Estimates, from a fitted model

For each compound: ML-estimated high-frequency relative permittivity; ML-estimated melting point [K]; ML-estimated modulus of compression [gigapascals]
EuH3 is 6.8, 961, 40
LiPb2Cl5 is 4.13, 723, 24
Pb1.83Mg0.12Ta1.88O6.39 is 5.7, 1602, 110
TlCoF3 is 3.08, 1097, 77
Si0.7Sn0.3Bi12O20 is 5.7, 1192, 68
Nd2MgMnO6 is 4.75, 2113, 160
MgScBO4 is 3.22, 1944, 150
Li7Al3InFe3S14 is 4.64, 1228, 48
GeGaAlSe4 is 7.0, 1082, 30
Ba2Mn3O8 (C2/m) is 5.1, 1760, 110
SiAg2HgSe4 is 7.7, 1050, 47
Ba6Co5O15 is 5.2, 1606, 100
Ga3NdO6 is 3.68, 1954, 150
Al0.7In0.3N is 4.68, 2210, 180
BaCu2Ge0.02Sn0.98S4 is 6.3, 1205, 55
GaAs0.77Sb0.23 is 12.0, 1279, 69
HoTiO3 (Pnma) is 4.32, 2401, 170
Sn(OH)Cl is 4.16, 523, 21
Al0.28In0.0376Sn0.0024Ga0.68N (P63mc) is 4.82, 2124, 190
FeH3 is 7.4, 793, 110
Ba0.92Al2Cu0.08O4 is 2.71, 2013, 90
MoCl6 is 4.67, 394, 11
SeF4 is 2.45, 250, 11
Tl0.2K0.8Br is 2.80, 815, 14